Ag1 Cu6 O8 (space group Fm-3m), neutral Ag vacancy, silver chemical potential at its upper limit by ML-r2SCAN → total magnetic moment change ΔM -1.72 μ_B